Compound  Symmetry  Case  Theory  Remark  (0/+) donor level above the valence band [eV]
SnSe2  P-3m1  In on Sn's site  ML-r²SCAN+rVV10 with HSE06 band edges  further charges may be stable  0.31
Li$_5$InFe$_4$NiBi$_2$O$_{14}$  No. 1  bismuth-site vacancy  ML-r²SCAN with HSE06 band edges  further charges may be stable  0.78
AlTa$_3$N$_6$  No. 62  nitrogen-site vacancy  ML-DD-RSH-CAM  further charges may be stable  2.10
YGa$_3$N$_4$  No. 8  gallium-on-nitrogen antisite defect  ML-HSE06  further charges may be stable  1.70
Mg2InNbN4  Pmn21  N on Mg's site  ML-HSE06  further charges may be stable  1.70
Na$_2$AgPS$_4$  No. 31  sodium-on-sulfur antisite defect  ML-DD-RSH-CAM  further charges may be stable  2.57
Be2InSi2N5  R-3m  interstitial Be  ML-HSE06  further charges may be stable  2.82
ZrSnF$_6$  No. 13  zirconium-site tantalum  ML-HSE06  further charges may be stable  3.44
Li$_2$W$_2$O$_7$  No. 2  lithium-site lutetium  ML-HSE06  further charges may be stable  4.29
C$_{24}$H$_{19}$NO$_5$S  No. 1  nitrogen-site manganese  ML-DD-RSH-CAM  further charges may be stable  1.16
In$_4$Ag$_6$AsP$_{24}$  No. 198  phosphorus-on-arsenic antisite defect  ML-r²SCAN with HSE06 band edges  further charges may be stable  0.11
Sr2AsN3  Cmce  S on N's site  ML-r²SCAN with HSE06 band edges  further charges may be stable  2.15